Q: What does ML-r²SCAN give for GaPd$_2$Li [I4/mmm]?
A: The bulk resistivity at room temperature is 5.0 μΩ cm.

Task: estimate the ML-r²SCAN result for ZnRhLa [P2$_1$3].
Answer: bulk resistivity at room temperature 66 μΩ cm

Task: estimate the ML-GGA-PBEsol result for Pt$_7$Fe$_9$ [Pm$\bar{3}$m].
Answer: bulk resistivity at room temperature 6.5 μΩ cm

Q: What does ML-GGA-PBEsol give for AlZr$_2$ [I4/mcm]?
A: The bulk resistivity at room temperature is 49 μΩ cm.

Task: estimate the ML-r²SCAN result for Ba2Cu3O6 [Fmmm].
Answer: bulk resistivity at room temperature 80 μΩ cm

Task: estimate the ML-GGA-PBEsol result for Mo$_2$SrBaO$_6$ [I4/mmm].
Answer: bulk resistivity at room temperature 20.5 μΩ cm

Q: What does ML-r²SCAN give for Ti$_8$Ge$_2$Sb [Cm]?
A: The bulk resistivity at room temperature is 159 μΩ cm.

Task: estimate the ML-r²SCAN result for V$_6$Sc$_2$Ge$_5$C$_2$ [Cmcm].
Answer: bulk resistivity at room temperature 86 μΩ cm